Crystal  Space group  Method  Birefringence
NaSrScMoO6  Pc  ML-PBE0, of the electrons alone, at long wavelengths  0.013
BiSb$_3$Se$_6$  P2$_1$/m, No. 11  ML-r2SCAN and r2SCAN+rVV10  0.827
MgZnCdTi3O9  P21/c  ML-r2SCAN+U and HSE06  0.106
MgAl2GeO6  R3  ML-HSE06 hybrid DFT  0.015